crystal & theory & interfacial dipole [eV] \\
\hline
MgO (100)/Cu$_2$HgGeS$_4$ (001) interface & ML-r2SCAN+rVV10 & -0.79 \\
LaYO$_3$ (100)/LuNbO$_4$ (110) interface & ML-r2SCAN+rVV10 & 0.27 \\
Si$_2$N$_2$O (110)/PdS (110) interface & ML-r2SCAN+rVV10 & 0.38 \\
P-3m1 SrZn2P2(10-11) on Pmc21 AlInN2(010) [wurtzite (10-10)] & ML-r2SCAN+rVV10 & -0.43 \\
TaO$_2$ (101)/TiO$_2$ (110) (P4$_2$/mnm) interface & ML-r2SCAN+rVV10 & -1.46 \\
Na$_2$S (111)/BaTiF$_6$ (01$\bar{1}$2) interface & ML-r2SCAN+rVV10 & -0.73 \\
cubic ZnS (110)/MgSiAs$_2$ (100) interface & ML-r2SCAN+rVV10 & 0.12 \\
CaIn$_2$P$_2$ (0001)/Ba$_3$In$_2$O$_6$ (001) interface & ML-r2SCAN+rVV10 & 1.75 \\
RuAl (110)/Mg$_3$Nb$_6$O$_{11}$ (11$\bar{2}$0) interface & ML-r2SCAN+rVV10 & 1.23 \\
ε-GaSe (0001)/RbNdO$_2$ (10$\bar{1}$4) interface & ML-r2SCAN+rVV10 & 0.45 \\
I41/a ZrGeO4(112) on Pm-3m Ca3PN(100) & ML-r2SCAN+rVV10 & 2.08 \\
Na$_2$O (111)/CsS (011) interface & ML-r2SCAN+rVV10 & 0.51 \\
PbTe (100)/GaP (111)B interface, lattice match 2 & ML-r2SCAN+rVV10 & -0.62 \\
P4/mmm MnPt(001) on F-43m InSb(110) & ML-r2SCAN+rVV10 & 0.58 \\
Pbcn CaB2O4(101) on F-43m CdSe(100) & ML-r2SCAN+rVV10 & -0.52 \\
cubic C (110)/LaSeF (10$\bar{1}$2) interface, lattice match 2 & ML-r2SCAN+rVV10 & 1.12 \\
SrTiO$_3$ (100)/hexagonal CdS (0001)B interface, lattice match 4 & ML-r2SCAN+rVV10 & -0.53 \\
InTaO$_4$ (110)/4H SiC (10$\bar{1}$0) interface & ML-r2SCAN+rVV10 & -0.61 \\
P63/mmc NbSe2(0001) on F-43m SiGe(110) & ML-r2SCAN+rVV10 & 1.25 \\
Pa-3 RuS2(100) on F-43m BAs(110) & ML-r2SCAN+rVV10 & -0.41 \\
Ti$_8$C$_5$ (01$\bar{1}$2)/KPrS$_2$ (0001) interface & ML-r2SCAN+rVV10 & 1.95 \\
P42/nmc HfO2(001) on Pnma GdScO3(110) & ML-r2SCAN+rVV10 & 2.09 \\
P4/mbm YB4(100) on F-43m BN(110) & ML-r2SCAN+rVV10 & -1.12 \\
I4/mcm CuAl2(101) on P213 ZrOS(110) & ML-r2SCAN+rVV10 & 0.43 \\